Machine-learning estimates for materials that may not exist (not calculations):

At the ML model of a dielectric-dependent hybrid + SOC level, the β-Al₀.₇₅Ga₁.₂₅O₃/β-AlIn₀.₅Ga₀.₅O₃ heterojunction on β-Ga₂O₃(010) (remark: this method failed a lab check) shows a hole barrier from the first layer into the second of 0.07 eV.

At the ML model of a dielectric-dependent hybrid + SOC level, the β-Al₀.₇₅In₀.₅Ga₀.₇₅O₃/β-Al₁.₅In₀.₅O₃ heterojunction on β-Al₀.₅Ga₁.₅O₃(001) (remark: this method failed a lab check) shows a hole barrier from the first layer into the second of 0.38 eV.